Estimated by a model fitted to DFT

wurtzite ZnO [P63mc], Ga on the Zn site next to Sc in place of one Zn atom by surrogate HSE06 => neutral-state association energy -0.46 eV
3C-SiC [F-43m], Cl on C's site next to interstitial Cu by surrogate HSE06 (remark: shallow levels aren't counted) => location of ε(+1/0) above the valence band edge 2.1 eV
Si-I, first-neighbour pair formed by O on the Si sublattice and interstitial Mn by estimated HSE06 => binding energy for E_F pinned at the conduction band's bottom 2.14 eV
HfZrO4 [Pc], Ag on Hf's site next to Sb on Hf's site, an ordered alloy by estimated HSE06 => binding energy (positive if they attract) (Fermi level at the conduction band's bottom) -0.11 eV
β-Ga2O3, complex of nitrogen substituting for oxygen and an oxygen interstitial by ML-HSE06 => energy gain upon N_O(+1) + O_i(0) → N_O–O_i(+1) 1.26 eV
monoclinic HfO2 [P21/c], nearest-neighbour configuration of a single Fe interstitial and Cu at an interstitial site by ML-predicted HSE06 (remark: shallow levels aren't counted) => +2/+1 ionization level above the VBM 3.27 eV
rutile TiO2, vanadium interstitial migration, 3+ charge state by ML-estimated r²SCAN => migration barrier 1.01 eV
wurtzite BeO, diffusing Au interstitials [0] by estimated r2SCAN => migration barrier 0.75 eV
WSe2, Ge on interstitial sites carrying total charge 0, bulk 2H by estimated r2SCAN => long-range migration barrier 1.08 eV
wurtzite AlN, interstitial Hf atoms in charge state +2 by estimated r2SCAN => energy barrier for diffusion (excluding formation) 1.95 eV
rock-salt MgO, nearest-neighbor pair of phosphorus on the oxygen site and substitutional lithium on the magnesium sublattice by surrogate HSE06 (remark: shallow levels aren't counted) => transition level above valence band (+4/+2) 1.02 eV
β-Si3N4, single Li atom replacing Si and a single La atom replacing Si side by side by ML-estimated HSE06 => binding energy (positive if they attract) (La_Si(-1) + Li_Si(-1) → La_Si–Li_Si(-2)) 1.09 eV
tetragonal GeO2, Cl on O's site next to F on O's site by surrogate HSE06 => binding energy (positive if they attract) (Cl_O(+1) + F_O(+1) → Cl_O–F_O(+2)) -0.14 eV
α-Al2O3 [R-3c], Si at an Al site beside a Li atom occupying an Al site by ML-estimated HSE06 (remark: shallow levels aren't counted) => +2/+1 thermodynamic level below the CBM 7.7 eV
SiGe, ordered as zinc blende (the real alloy is random), nearest-neighbour pair of Ag on the Si sublattice and F at an interstitial site by ML-predicted HSE06 => binding energy (positive if they attract) (Ag_Si(-1) + F_i(+1) → Ag_Si–F_i(0)) 0.73 eV
InP [F-43m], diffusing N interstitials in charge state -3, zinc-blende by ML-r2SCAN => migration barrier 1.61 eV
orthorhombic Si2N2O, Te on O's site next to interstitial F by ML-predicted HSE06 (remark: shallow levels aren't counted) => ε(0/-1) above the valence band maximum 2.31 eV
α-SnO, Mg on the Sn sublattice adjacent to Mg at a site normally held by Sn by ML-estimated HSE06 => binding energy of the pair in charge state 0 0.23 eV
rutile SnO2, I on O's site next to interstitial H by surrogate HSE06 (remark: shallow levels aren't counted) => E(+4/+2) − E_VBM 0.09 eV
α-quartz SiO2, Ge_Si-Nb_Si pair by ML-predicted HSE06 (remark: shallow levels aren't counted) => E(-1/-2) − E_VBM 7.68 eV
zinc-blende ZnTe, H_i defect and Cl on the Te sublattice side by side by surrogate HSE06 => binding energy when E_F lies at the valence band's top 0.21 eV
monoclinic ZrO2, nearest-neighbour pair of Na substituting for Zr and substitutional Li on the Zr site by estimated HSE06 => binding energy at E_F = the conduction band's bottom -1.34 eV
diamond (C), nearest-neighbour configuration of interstitial Cl and a vacancy on the C sublattice by ML-estimated HSE06 => binding energy (positive if they attract) (Fermi level at the conduction band's bottom) 6.44 eV
bixbyite In2O3, Zn substituting for In as a nearest neighbour of Be on the In sublattice by ML-estimated HSE06 (remark: shallow levels aren't counted) => 0/-1 thermodynamic level (from VBM) 1.6 eV